Estimates for ideal, clean interfaces

When I4/mmm Mn2Au(001) on Cmcm TaB(001) is calculated with ML-estimated r²SCAN+rVV10, the W_sep is 4.34 J/m^2. We ran ML-estimated r²SCAN+rVV10 on a film of Pm-3m Sr3SnO(100) on P4/mmm TiAlN2(110) [rock salt (100)] and found that its W_sep is 0.96 J/m^2. We ran ML-estimated r²SCAN+rVV10 on a film of R-3m YOF(01-12) on C2/c Ta2O5(111) and found that its W_sep is 1.68 J/m^2. When a film of P63/mmc LiO(11-20) on F-43m BP(110) is calculated with ML-estimated r²SCAN+rVV10, the W_sep is 1.62 J/m^2. We ran ML-estimated r²SCAN+rVV10 on a film of Fm-3m ScB12(111) on Pm-3m LaPd3(111) and found that its W_sep is 3.17 J/m^2. When a film of Imma BaAg2(121) on Fm-3m Pd(111) is calculated with ML-estimated r²SCAN+rVV10, the W_sep is 2.68 J/m^2. When CuPd(110) on HfSi(111) (FeB structure) is calculated with ML-estimated r²SCAN+rVV10 (remark: this method has passed no lab check, and failed one on pairs that react), the W_sep is 3.58 J/m^2. We ran ML-estimated r²SCAN+rVV10 on a film of Pnma ZrPtGe(100) on I4/mmm Y2BiO2(001) and found that its W_sep is 3.17 J/m^2. When a film of P4/nmm Ta2Se(001) on Fm-3m K2PtCl6(111) is calculated with ML-estimated r²SCAN+rVV10 (remark: this method failed a lab check: work of separation), the W_sep is 0.36 J/m^2. We ran ML-estimated r²SCAN+rVV10 on a film of P63/mmc Co(0001) on Fm-3m Rb2Te(110) (remark: this method failed a lab check: work of separation) and found that its W_sep is 0.8 J/m^2. We ran ML-estimated r²SCAN+rVV10 on I4/mmm HfH2(112) on Pm-3m Ba3SnO(110) and found that its W_sep is 0.92 J/m^2. When a film of Pnma GeS(100) on R-3m KLaO2(0001) is calculated with ML-estimated r²SCAN+rVV10, the W_sep is 0.23 J/m^2. When K(110) on a β-YF3-structured YF3(111) substrate is calculated with ML-estimated r²SCAN+rVV10 (remark: this method failed a lab check: a work of adhesion's change between two substrates), the W_sep is 0.51 J/m^2. We ran ML-estimated r²SCAN+rVV10 on a film of Fm-3m Co2MnSi(111) on Im-3m Li(110) and found that its W_sep is 2.53 J/m^2. When a film of Cmcm Fe3Al2Si4(021) on I-42d CuAlSe2(110) is calculated with ML-estimated r²SCAN+rVV10 (remark: this method failed a lab check: work of separation), the W_sep is 1.24 J/m^2. We ran ML-estimated r²SCAN+rVV10 on a film of Fm-3m CaSe(100) on Fm-3m GeTe(111) and found that its W_sep is 0.4 J/m^2. When a film of P63/mmc PtSn(10-10) on Fm-3m Co2FeAl(110) is calculated with ML-estimated r²SCAN+rVV10, the W_sep is 2.8 J/m^2. When Fm-3m CoSi2(111) on P4/mmm NbIr(101) is calculated with ML-estimated r²SCAN+rVV10, the W_sep is 4.02 J/m^2. When a film of P63/mmc PdTe(10-10) on I41/amd Mo2N(001) is calculated with ML-estimated r²SCAN+rVV10, the W_sep is 2.02 J/m^2. When a film of P6/mmm YSi2(11-20) on I41md NbAs(001) is calculated with ML-estimated r²SCAN+rVV10, the W_sep is 3.38 J/m^2. We ran ML-estimated r²SCAN+rVV10 on a film of Fm-3m Ac(111) on P-6m2 NbN(10-10) and found that its W_sep is 2.74 J/m^2. We ran ML-estimated r²SCAN+rVV10 on a film of C2/m CuAl(11-2) on P-6m2 WC(10-10) and found that its W_sep is 3.12 J/m^2. When a film of Pm-3m ThRh3(111) on I4/mmm In(101) is calculated with ML-estimated r²SCAN+rVV10, the W_sep is 2.84 J/m^2. We ran ML-estimated r²SCAN+rVV10 on a film of R3m InSe(0001) on R-3m Sr2NBr(0001) and found that its W_sep is 0.16 J/m^2. When a film of P63/mmc Re(10-11) on Pnnm Pd2B(101) is calculated with ML-estimated r²SCAN+rVV10, the W_sep is 4.76 J/m^2. We ran ML-estimated r²SCAN+rVV10 on a film of Cmc21 MoP2(021) on P-3m1 SrMg2N2(0001) (remark: this method failed a lab check: work of separation) and found that its W_sep is 1.08 J/m^2. When I4/mcm Hf2Ge(112) on Pnma SrCaSn(100) is calculated with ML-estimated r²SCAN+rVV10 (remark: this method failed a lab check: work of separation), the W_sep is 1.91 J/m^2. We ran ML-estimated r²SCAN+rVV10 on a film of P-62m Pt2Ge(10-11) on Ccce AuSn4(110) and found that its W_sep is 2.36 J/m^2. When Pm-3m LuPd(100) on I-42d CdSiAs2(110) is calculated with ML-estimated r²SCAN+rVV10 (remark: this method failed a lab check: work of separation), the W_sep is 2.56 J/m^2. We ran ML-estimated r²SCAN+rVV10 on P6/mmm FeSn(0001) on Fm-3m LuS(100) and found that its W_sep is 1.85 J/m^2. We ran ML-estimated r²SCAN+rVV10 on a film of F-43m SiC(100) on P63mc CdS(11-20) and found that its W_sep is 2 J/m^2. When a film of Fm-3m InTe(111) on P63/mmc GaSe(0001) is calculated with ML-estimated r²SCAN+rVV10 (remark: this method failed a lab check: work of separation), the W_sep is 0.25 J/m^2.